Task: estimate the ML-r²SCAN+U result for Co7Fe2S12 (space group C2/c).
Answer: valence-band hole effective mass 1.9 m_0

Q: What does ML-r²SCAN+rVV10 give for amorphous Sb16Si13W42S29 (remark: a learned potential made the glass)?
A: The formation energy is -0.1 eV/atom.

Task: estimate the ML-r²SCAN result for a (001)-oriented surface of monoclinic Y$_{6}$C$_{3}$S$_{2}$ (space group C2/m).
Answer: WF 4.1 eV

Q: What does ML-r²SCAN+rVV10 give for monoclinic CsPbVS$_{4}$ (space group P2$_{1}$/m)?
A: The m$_{e}$* is 2.8 m_0.

Q: What does ML-r²SCAN+U give for orthorhombic Ba$_{4}$La$_{2}$Cu$_{6}$O$_{13}$ (space group Fmmm) (remark: without LO-TO splitting)?
A: The top zone-centre optical mode is 633 cm^-1.

Task: estimate the ML model of a learned potential result for melt-quenched amorphous (SiO$_{2}$)$_{0.907}$(Ta$_{2}$O$_{5}$)$_{0.093}$.
Answer: ρ$_{mass}$ 3.0 g/cm3

Q: What does ML-r²SCAN, quasi-harmonic to first order give for Ba3Ni4Ge2Si2 (space group Immm)?
A: The average linear CTE at 300 K (r2SCAN) is 14 10⁻⁶/K.

Task: estimate the ML-r²SCAN+rVV10 with HSE06 band edges result for Ca$_{2}$N/single-layer GaTe (remark: this method failed a lab check).
Answer: E$_{c}$ − E$_{F}$ at the interface 0.5 eV

Q: What does ML-HSE06 + spin-orbit coupling give for the interface of Hg$_{0.25}$Cd$_{0.75}$Se$_{0.0625}$Te$_{0.9375}$ with Hg$_{0.375}$Cd$_{0.625}$S$_{0.3125}$Te$_{0.6875}$ on a (001) CdTe substrate (remark: this method failed a lab check)?
A: The hole barrier from Hg$_{0.25}$Cd$_{0.75}$Se$_{0.0625}$Te$_{0.9375}$ into Hg$_{0.375}$Cd$_{0.625}$S$_{0.3125}$Te$_{0.6875}$ is 0.0 eV.

Task: estimate the ML-r²SCAN result for $\mathrm{V_{O}}^{0}$ in orthorhombic LaYSi$_{2}$O$_{7}$ (space group Imma) (O-rich).
Answer: defect formation energy 6.2 eV

Q: What does ML-r²SCAN, quasi-harmonic to first order give for cubic Re$_{3}$Nb$_{2}$WC (space group Fd$\bar{3}$m)?
A: The average linear CTE at 300 K (r2SCAN) is 5 10⁻⁶/K.

Q: What does ML-r²SCAN+U give for monoclinic Al$_{2}$Fe$_{3}$H$_{5}$O$_{10}$ (space group P2$_{1}$/c)?
A: The compression modulus is 135 GPa.

Q: What does ML-r²SCAN give for a (310)-oriented surface of orthorhombic LaTiWO$_{5}$N (space group Pna2$_{1}$)?
A: The ionization potential is 6.2 eV.

Task: estimate the ML-r²SCAN with HSE06 band edges result for $\mathrm{Si_{Ga}}$ in hexagonal GaP (space group P6$_{3}$mc) (in the growth that favours it most) (remark: further charges may be stable).
Answer: defect formation enthalpy with the Fermi energy at midgap 0.3 eV

Q: What does ML-r²SCAN give for the (1-34) surface of KHo(CO3)2 (space group P1) (from the bulk band edges) (remark: 4f levels left out)?
A: The ionization potential is 6.8 eV.

Q: What does ML-HSE06 + spin-orbit coupling give for the interface of AlAs$_{0.5}$Sb$_{0.5}$ with InP on a (001) In$_{0.1875}$Al$_{0.8125}$P substrate (remark: this method failed a lab check)?
A: The electron barrier from AlAs$_{0.5}$Sb$_{0.5}$ into InP is 0.0 eV.

Q: What does ML-r²SCAN give for orthorhombic ordered Nb$_{1.5}$Ta$_{1.5}$Si (space group Pmm2)?
A: The unscreened plasma frequency is 3.3 eV.

Task: estimate the ML-r²SCAN+rVV10 result for monoclinic H$_{4}$Pd (space group Cm).
Answer: compression modulus 29 GPa

Task: estimate the ML-HSE06 + spin-orbit coupling result for the interface of InP with In$_{0.6875}$Al$_{0.3125}$As$_{0.125}$P$_{0.875}$ on a (001) In$_{0.875}$Al$_{0.125}$As substrate (remark: this method failed a lab check).
Answer: hole barrier from InP into In$_{0.6875}$Al$_{0.3125}$As$_{0.125}$P$_{0.875}$ 0.0 eV

Q: What does ML-r²SCAN+rVV10 with HSE06 band edges give for Fm-3m SnTe(110) on F-43m GaSb(110)?
A: The hole barrier from SnTe into GaSb is 0.1 eV.

Q: What does ML-r²SCAN+rVV10 with HSE06 band edges give for Fm$\bar{3}$m Xe(100) with a Fd$\bar{3}$m LaMg$_{2}$(100) overlayer (remark: this method failed a lab check)?
A: The E$_{c}$ − E$_{F}$ at the interface is 1.7 eV.

Task: estimate the ML-r²SCAN+rVV10 result for Si12H20S6 (space group I41/a).
Answer: m$_{e}$* 1.5 m_0

Task: estimate the ML-r²SCAN0 result for orthorhombic CdPo (space group Pnnm) (remark: without LO-TO splitting).
Answer: top zone-centre optical mode 147 cm^-1

Q: What does ML-r²SCAN0 give for cubic Ca$_{7}$Ag$_{4}$F$_{18}$ (space group P23) (remark: without LO-TO splitting)?
A: The top zone-centre optical mode is 461 cm^-1.